Properties predicted by machine learning for known or invented materials (not first-principles results):

Crystal	Space group	System	Functional	Result
intermetallic Nb5Zn15IrAu	P4/mmm, #123	-	ML-DFT-r2SCAN	predicted band gap E_g 0.0 eV
NH4CaBr3	P21	temperature: 300	ML-DFT-r2SCAN	Tr(κ_L)/3 of the isotopically pure material at 300 K (BTE, r2SCAN functional) 0.8 W/m·K
Er4Si3H4Br4F10	Cm, #8	(210) slab	ML-DFT-r2SCAN	surface formation energy 0.4 J/m^2
Sr3La3Zn13Pd4Pt2	Cmcm	(001) surface	ML-DFT-r2SCAN	electron work function 3.3 eV